# Predictions of a model fitted to DFT for materials that may not exist

| Crystal | Space group | System | Theory | Remark | (+/0) level relative to the valence band maximum [eV] |
|---|---|---|---|---|---|
| hexagonal aluminum selenide | P6_1, hexagonal | Al interstitial (Al(i)) | ML-r2SCAN with HSE06 band edges | further charges may be stable | 2.30 |
| rhombohedral N2SrZr | R-3m, rhombohedral | substitutional O on the N site (ON) | ML-hybrid DFT (HSE06) | further charges may be stable | 1.16 |
| monoclinic Be2MgS3 | Cc, monoclinic | substitutional La on the Mg site (LaMg) | ML-r2SCAN with HSE06 band edges | further charges may be stable | 3.47 |
| CuCd2GaS4 | Cm | Cd on Cu's site | ML-hybrid DFT (HSE06) | further charges may be stable | 1.16 |
| YSF | P4/nmm | Se on F's site | ML-r2SCAN with HSE06 band edges | further charges may be stable | 1.01 |
| SiAsSe | P21/c | Si vacancy | ML-hybrid DFT (HSE06) | further charges may be stable | 0.39 |
| tetragonal FNa5O16Pr4Si4 | I-4, tetragonal | substitutional Zr on the Pr site (ZrPr) | ML-r2SCAN with HSE06 band edges | further charges may be stable; 4f levels left out | 5.28 |
| Li2AlCuHgGeS6 | P-1 | F on S's site | ML-r2SCAN with HSE06 band edges | further charges may be stable | 1.36 |
| Li4BaP2 | R-3m | P vacancy | ML-hybrid DFT (HSE06) | further charges may be stable | 1.46 |
| triclinic GeHf3O8 | P1, triclinic | missing O atom (VO) | ML-r2SCAN with HSE06 band edges | further charges may be stable | 2.89 |
| orthorhombic BKNa2O3 | Pmmn, orthorhombic | substitutional N on the O site (NO) | ML-hybrid DFT (HSE06) | further charges may be stable | 0.01 |
| orthorhombic PtSeSn | Pca2_1, orthorhombic | substitutional I on the Se site (ISe) | ML-hybrid DFT (HSE06) | further charges may be stable | 0.61 |
| rhombohedral Cu6Hg2Se12Si3Zn | R3c, rhombohedral | Si antisite on the Zn site (SiZn) | ML-hybrid DFT (HSE06) | further charges may be stable | 0.75 |
| orthorhombic Ga2Ru | Fddd, orthorhombic | substitutional Dy on the Ga site (DyGa) | ML-DD-RSH-CAM | further charges may be stable; 4f levels left out | 0.01 |
| LaTa3O9 | C2/m | Zr on La's site | ML-DD-RSH-CAM | further charges may be stable | 4.79 |
| orthorhombic BaCuS3Ti | Cmcm, orthorhombic | substitutional Ta on the Ti site (TaTi) | ML-r2SCAN with HSE06 band edges | further charges may be stable | 1.15 |
| tetragonal zinc tin nitride | I-42d, tetragonal | substitutional Al on the Zn site (AlZn) | ML-hybrid DFT (HSE06) | further charges may be stable | 1.11 |
| cubic N12P6SZn4 | I-43m, cubic | substitutional C on the N site (CN) | ML-r2SCAN with HSE06 band edges | further charges may be stable | 0.51 |
| rhombohedral F6RhSc | R-3, rhombohedral | substitutional O on the F site (OF) | ML-r2SCAN with HSE06 band edges | further charges may be stable | 0.99 |
| tetragonal As4CdMgSn2 | I-4, tetragonal | substitutional In on the Cd site (InCd) | ML-hybrid DFT (HSE06) | further charges may be stable | 0.82 |
| monoclinic CdCu2SSe3Sn | Cm, monoclinic | substitutional N on the Sn site (NSn) | ML-r2SCAN with HSE06 band edges | further charges may be stable | 0.51 |
| In(SeH)Se | Cc | Sn on In's site | ML-r2SCAN+rVV10 with HSE06 band edges | further charges may be stable | 1.53 |
| rhombohedral strontium metasilicate | R-3m, rhombohedral | missing O atom (VO) | ML-r2SCAN with HSE06 band edges | further charges may be stable | 3.97 |
| cubic lead sulfide | Fm-3m, cubic | substitutional Tl on the Pb site (TlPb) | ML-r2SCAN+rVV10 with HSE06 band edges | further charges may be stable | 0.03 |